Task: estimate the ML-r²SCAN result for rhombohedral TaCN₃ (space group R32, rhombohedral).
Answer: hole effective mass mh* 0.91 m_e

Q: What does ML-r²SCAN+rVV10 give for triclinic Cr₂Cs₄AsS₇ (space group P1̄, triclinic)?
A: The hole effective mass mh* is 13.8 m_e.

Q: What does ML-r²SCAN+U+rVV10 give for PbMnInCl5 (space group P1)?
A: The hole effective mass mh* is 2.91 m_e.

Task: estimate the ML-r²SCAN+rVV10 result for trigonal HfCdCl₆ (space group P3̄1c, trigonal).
Answer: hole effective mass mh* 4.8 m_e

Q: What does ML-r²SCAN+rVV10 give for monoclinic B₁₄H₁₁ClN₂O₄P (space group P2₁, monoclinic)?
A: The hole effective mass mh* is 12.0 m_e.

Task: estimate the ML-r²SCAN result for orthorhombic Fe₂Li₂Te₂O₉ (space group Cmm2, orthorhombic).
Answer: hole effective mass mh* 15.4 m_e

Q: What does ML-r²SCAN+rVV10 give for FrPdH (space group Cmcm)?
A: The hole effective mass mh* is 1.29 m_e.

Q: What does ML-r²SCAN, without spin-orbit coupling, averaged at 300 K, over all directions give for monoclinic Sr₃As₂S₆ (space group C2/c, monoclinic)?
A: The direction-averaged hole mass is 1.53 m_e.